# Neural-network predictions for real and hypothetical materials

* Al3Co [No. 123]: ML-DFT-r2SCAN longitudinal sound velocity 7.47 km/s
* CoNiSc3Sr4 [No. 10]: ML-DFT-r2SCAN longitudinal sound velocity 3.40 km/s
* Zr5Co9Si7 [Amm2]: ML-DFT-r2SCAN longitudinal sound velocity 6.90 km/s
* InRuZn2 [No. 139]: ML-DFT-r2SCAN longitudinal sound velocity 4.70 km/s
* Ca2As2O7 (dicalcium diarsenate) [No. 12]: ML-DFT-r2SCAN longitudinal sound velocity 6.36 km/s
* GaPtTh [No. 216]: ML-DFT-r2SCAN longitudinal sound velocity 3.63 km/s
* Hf2SiV [No. 131]: ML-DFT-r2SCAN longitudinal sound velocity 4.74 km/s
* Co2Na5Te5 [No. 107]: ML-DFT-r2SCAN longitudinal sound velocity 3.01 km/s